Output of a DFT surrogate for known or invented materials (not calculations)

ML-r2SCAN+rVV10 run on C5H14N2O7Se2V (P2_1) finished: bulk modulus B_0 = 23.2 GPa